Learned estimates of DFT results for known or invented materials (not calculations):

We ran ML-PBEsol on a KN3Zr2(101) slab (space group #139) and found that its surface formation energy is 1.26 J/m².

When BF2H4HgP3 (space group #2) is calculated with ML-r²SCAN+rVV10, the shear modulus is 6.9 GPa.

When I4/mmm TiAl3(101) on Fd-3m ZnGa2O4(110) is calculated with ML-r²SCAN+rVV10 with HSE06 band edges (remark: this method failed a lab check), the φBn is 0.49 eV.

We ran ML-r²SCAN on a dilute Sb solute in W (space group Pm-3n) and found that its solution energy E_sol (elemental solute reference) is 1.92 eV.

We ran ML-r²SCAN+rVV10 on non-crystalline (P2O5)0.85(Bi2O3)0.15 (remark: a learned potential made the glass) and found that its formation energy is -2.12 eV per atom.

When S_i diffusion in C15H11BrO3S (space group #2) (ion charge: 2, path: the easiest) is calculated with ML-r²SCAN on a learned potential's paths, the migration barrier is 0.69 eV.

When Y on the Ba site (Y_Ba) in Ba3O9Sc4 (space group #166) is calculated with ML-HSE06 (remark: further charges may be stable), the ε(0/+) − Ev is 4.33 eV.

When an AuCsMn3TaTe3(010) slab (space group #4) is calculated with ML-r²SCAN+rVV10, the surface formation energy is 0.28 J/m².

We ran ML-r²SCAN+rVV10 on C8H6ICl3O (space group P-1) and found that its predicted band-gap energy is 3.36 eV.

We ran ML-r²SCAN with hybrid band edges on the amorphous Mg0.6Hf0.4O1.4/GaN heterojunction (remark: a learned potential made the glass; this method failed a lab check) and found that its electron barrier height is 1.58 eV.

We ran ML-DD-RSH-CAM with spin-orbit coupling on Mg6Si2PbSe5S3 (space group R3m) and found that its predicted band-gap energy is 1.51 eV.

We ran ML-HSE06 + SOC on the Ga0.625In0.375Sb–InAs heterointerface, pseudomorphic on AlP0.1875Sb0.8125(001) (remark: this method failed a lab check) and found that its electron barrier from the first layer into the second layer is -0.83 eV.

When As2CoNiY (space group #129) is calculated with ML-r²SCAN, quasi-harmonic to first order, the mean linear thermal expansion coefficient at 300 K from r2SCAN is 12.9 ×10⁻⁶ K⁻¹.

When ordered LaSb0.75P0.25 (space group #221) is calculated with ML-r²SCAN+rVV10, the K0 is 61 GPa.

We ran ML-vdW-DF3-opt2 on Zn16TcP7N24 (space group Pm) and found that its enthalpy of formation is -0.43 eV per atom.

We ran ML-r²SCAN on SrSm2YAu (space group Pccm) and found that its plasma frequency ωp is 1.98 eV.